Approximate values from a learned model for real and hypothetical materials:

ML-r2SCAN+rVV10 run on amorphous Ge24Se52Te24 (remark: a learned potential made the glass) finished: formation energy per atom = -0.1 eV/atom
ML-r2SCAN+rVV10 run on amorphous BGeZnOx (B:Ge:Zn = 49:37:14) (remark: a learned potential made the glass) finished: formation energy per atom = -2.1 eV/atom
ML-r2SCAN+rVV10 run on amorphous Se69Ca31 oxide (remark: a learned potential made the glass) finished: formation energy per atom = -1.7 eV/atom
ML-r2SCAN+rVV10 run on amorphous Ta22.4La8.7O68.9 (remark: a learned potential made the glass) finished: formation energy per atom = -3.3 eV/atom
ML-r2SCAN+rVV10 run on amorphous Nb63Ta17Zr12Hf8 oxide (remark: a learned potential made the glass) finished: formation energy per atom = -3.0 eV/atom
ML-r2SCAN+rVV10 run on amorphous Zr17Si13Al6.1O53N10.9 (remark: a learned potential made the glass) finished: formation energy per atom = -3.0 eV/atom
ML-r2SCAN+rVV10 run on amorphous boron-tellurium-sulfur (44 at.% B, 24 at.% Te and 32 at.% S) (remark: a learned potential made the glass) finished: formation energy per atom = -0.2 eV/atom
ML-r2SCAN+rVV10 run on amorphous In16.7Ta16.7O66.7 (remark: a learned potential made the glass) finished: formation energy per atom = -2.5 eV/atom
ML-r2SCAN run on amorphous nickel-strontium-boron (58 at.% Ni, 23 at.% Sr and 19 at.% B) (remark: a learned potential made the glass) finished: formation energy per atom = -0.1 eV/atom
ML-r2SCAN run on amorphous iron-tantalum-boron (77 at.% Fe, 9 at.% Ta and 14 at.% B) (remark: a learned potential made the glass) finished: formation energy per atom = 0.1 eV/atom
ML-r2SCAN+rVV10 run on amorphous Ga64Zn36 oxide (remark: a learned potential made the glass) finished: formation energy per atom = -1.9 eV/atom
ML-r2SCAN+rVV10 run on amorphous Si30.5Al4.2O61.4N3.9 (remark: a learned potential made the glass) finished: formation energy per atom = -2.8 eV/atom
ML-r2SCAN+rVV10 run on amorphous Ge29In21Se50 (remark: a learned potential made the glass) finished: formation energy per atom = -0.3 eV/atom
ML-r2SCAN run on amorphous tungsten-scandium-zirconium (82 at.% W, 11 at.% Sc and 7 at.% Zr) (remark: a learned potential made the glass) finished: formation energy per atom = 0.4 eV/atom
ML-r2SCAN+rVV10 run on amorphous Zr68Ti32 oxide (remark: a learned potential made the glass) finished: formation energy per atom = -3.6 eV/atom
ML-r2SCAN+rVV10 run on amorphous Al52Ti25Si12Zr11 oxide (remark: a learned potential made the glass) finished: formation energy per atom = -3.3 eV/atom